# A fitted model's guesses for possibly hypothetical materials

With ML-r2SCAN with hybrid band edges, we obtain for amorphous Zr0.8Ta0.2O2.1 on 4H-SiC (remark: a learned potential made the glass; this method failed a lab check) a conduction-edge offset (barrier for electrons) of 0.30 eV.